At the ML-r2SCAN+rVV10 level, Pm-3m Ca3SnO(110) on P21/m TiS3(10-1) (remark: this method failed a lab check) shows a work of separation per unit area of 1.47 J m⁻².